Machine-learning estimates, not calculations

crystal & functional & remark & ideal work of separation [J/m²] \\
\hline
Fm-3m Ag(111) on P3121 BeF2(10-10) & ML-r2SCAN+rVV10 & this method failed a lab check: work of separation & 0.42 \\
Pt$_6$Si$_5$(001) (P2$_1$/m)/Ba$_2$BiSbO$_6$(01-12) (R-3) interface & ML-r2SCAN+rVV10 & this method failed a lab check: work of separation & 1.47 \\
Ag$_5$SbS$_4$(110) (Cmc2$_1$)/BaGeO$_3$(001) (P2$_1$2$_1$2$_1$) interface & ML-r2SCAN+rVV10 & - & 0.37 \\
I4/m Nb4N5(100) on P63/mmc Zr3Al3C5(0001) & ML-r2SCAN+rVV10 & - & 2.23 \\